{"compound": "La2Ni7", "space_group": "R-3m", "system": "(0001) surface", "method": "ML-r2SCAN", "ΔE_ads(H2O) at the r²SCAN level [eV]": -0.79}
{"compound": "strontium selenite", "space_group": "P-1", "system": "strontium interstitial (Sr_i), optimal growth conditions for forming the defect", "method": "ML-r2SCAN with HSE06 band edges", "remark": "further charges may be stable", "formation energy with the Fermi level at midgap [eV]": 3.93}
{"compound": "InAs0.0625P0.9375/In0.3125Al0.6875As0.5625Sb0.4375 on InAs(110)", "method": "ML-HSE06 + SOC", "remark": "this method failed a lab check", "barrier height for holes going from InAs0.0625P0.9375 to In0.3125Al0.6875As0.5625Sb0.4375 [eV]": -0.37}
{"compound": "La4 O4 Rb2 Te3", "space_group": "I4/mmm", "method": "ML-r2SCAN", "r2SCAN electronic dielectric constant": 5.04}